# Properties predicted by machine learning for possibly hypothetical materials (not calculations)

At the ML-r2SCAN level, the interface between largely disordered PbW and amorphous HfSiO4 (remark: a learned potential made the glass; this method failed a lab check) shows an effective work function of the metal on the dielectric of 4.2 eV.
At the ML model of a dielectric-dependent hybrid+SOC level, a LaAl0.25In0.75O3/AgNb0.75Sb0.25O3 heterostructure, pseudomorphic on Sr0.5Pb0.5TiO3(001) (remark: this method failed a lab check) shows a band offset CBM(second layer) − CBM(first layer) of -2.6 eV.
At the ML-HSE06 level, the SrZnGe2O6(010) surface [C2/c, no. 15] (from the bulk band edges) shows an IP of 7.9 eV.
At the ML-r²SCAN+rVV10 level, the neutral O vacancy (V_{O}) in C21H16NOP [P-1, no. 2] (O-rich) shows a defect formation enthalpy ΔHf of 3.6 eV.
According to ML-r2SCAN, amorphous Na56Mo44 oxide (remark: a learned potential made the glass) has a total dielectric constant (electronic + ionic) of 9.
At the ML-r2SCAN level, a-SiO2/(Li,Sn)Ox/a-HfO2 (Li:Sn = 75:25 in the interlayer) (remark: a learned potential made the glass; this method failed a lab check; the HfO2 is largely crystalline) shows a ΔVth of -0.71 V.
At the ML-r2SCAN level, Zr4BN [P-4m2, no. 115] shows a bulk modulus of 139 GPa.
At the ML-r²SCAN+rVV10 level, the YMnAlS4(110) surface [Imma, no. 74] shows an IP of 5.3 eV.
At the ML-r2SCAN level, Ba5Ca17W2 [P-3m1, no. 164] shows a Drude plasma frequency of 1.4 eV.
According to ML-r2SCAN, Hf2Ni on an AlN(0001) substrate has an areal energy density of the interface of 1.5 J m-2.
According to ML-r²SCAN+rVV10, Nb5Ta2Te2 [I4/mmm, no. 139] has a bulk modulus of 88 GPa.
At the ML-r2SCAN level, WRuB [Cmcm, no. 63] shows a bulk modulus of 339 GPa.